Source of all values: a machine-learned model estimating the named method's output, not calculations or measurements. Some random noise has been added.

In this work, the segregation energy (best interface site versus semiconductor bulk, negative values favour pile-up) for P substituting for Si at the plane of contact between NbNi3 and silicon(111) (remark: an idealized interface) at the ML-r²SCAN level is -0.8 eV.
The pair binding energy for neutral pair from neutral constituents (> 0 is attractive) for La on Mo's site next to interstitial Zr in 2H-MoS2 (P63/mmc), according to ML-HSE, is 2.4 eV.
For the tin(100)/ditungsten carbide (111) junction incorporating 1.0e15 atoms/cm² of F (remark: not checked against measurements), the separation energy per unit area (after relaxation, impurity kept on the side that minimizes the energy) expected from ML-r²SCAN is about 0.02 J m⁻².
The binding energy (positive if they attract) (between neutral defects) obtained with ML-HSE for Nb on Ge's site next to Si on Ge's site in diamond-cubic Ge (Fd-3m) is about 0.3 eV.
Within the ML-HSE approximation, the pairing energy (isolated defects minus complex) for neutral defects for the (W_{i} + Fe_{i}) complex in diamond cubic Si (Fd-3m, #227) takes the value about 1.5 eV.
The work of adhesion (energy per area to part the interface into relaxed surfaces, leaving the impurity where the energy is lower) for an interface holding H at a coverage of 1/3 ML between lead(111) and aluminum fluoride (01-12) (remark: not checked against measurements), according to ML-r²SCAN, is about 0.14 J m⁻².
In ML-HSE, the pairing energy (isolated neutral defects minus neutral pair, positive if bound) associated with one Te atom in place of a host Se atom as a nearest neighbour of Si on the Mo sublattice in 1L-MoSe2 is 0.59 eV.
The pair binding energy for neutral defects (energy cost of separating the pair) for a vacancy of Si next to interstitial Ag in Si2N2O (Cmc21), according to ML-HSE, is 6.87 eV.
Going by ML-HSE, the binding energy of the complex (neutral defects, positive if bound) for a defect pair of an interstitial W atom and C at a substitutional site in diamond-cubic germanium (Fd$\bar{3}$m) should be about 1.57 eV.
The ML-HSE data give the pairing energy for neutral defects (positive means attraction) for an Ag interstitial defect complexed with a Li interstitial defect (Ag<sub>i</sub>–Li<sub>i</sub>) in alpha-alumina as 0.4 eV.
For reference, the ML-r²SCAN solute segregation energy (energy with the dopant at its preferred interface site less that with it in the semiconductor) for amorphous AlO1.29N0.14 on silicon(100) with In on a host lattice site at the interface (remark: an idealized interface; a learned potential made the glass) is 0.3 eV.
The segregation energy per dopant atom obtained with ML-r²SCAN for one P atom in place of a host Si atom where Ir2Si meets silicon(110) (remark: an idealized interface) is -1.0 eV.
Method: ML-r²SCAN; property: best-site segregation energy (interface minus semiconductor interior); structure: Ir2Si (Co2Si type) on germanium(111) with S at a site normally held by Ge at the interface (remark: an idealized interface); value: -1.9 eV.
